Rough figures, taken from calculations and perturbed at random

Calculations on Al on Hf's site next to N on O's site in polar orthorhombic HfO2 with approximate HSE06 yield a -1/-2 charge-state transition energy above the VBM of 2.45 eV.
With approximate HSE06, we obtain for lanthanum substituting for aluminum next to a V_O vacancy in α-Al2O3 a binding energy (positive if they attract) (La_Al(0) + v_O(+2) → La_Al–v_O(+2)) of 2.76 eV.